Approximate values from a learned model for real and hypothetical materials (not calculations).

We ran ML-r2SCAN with HSE06 band edges on $\mathrm{Li_{Zn}}$ in Cu$_{5}$ZnO$_{8}$ in #216 (remark: further charges may be stable) and found that its transition level ε(0/1−) measured from the VBM is 0.20 eV.
When F on O's site in ZnO2 in Pa-3 is calculated with ML-HSE06 hybrid DFT (remark: further charges may be stable), the transition level ε(0/1−) measured from the VBM is 1.01 eV.